Estimates for ideal, clean interfaces

Cmcm NiB(110) on Cmcm ScGe(010) / ML-predicted r2SCAN+rVV10 / work of separation 3.6 J/m²